Surrogate-model predictions

estimated HSE06 predicts that a Bi$_{C}$-Cl$_{C}$ pair in 4H-SiC has an E$_b$ (Bi$_{C}$ (q = -1) + Cl$_{C}$ (q = +1) -> (Bi$_{C}$–Cl$_{C}$) (q = 0), isolated defects minus complex) of 0.86 eV.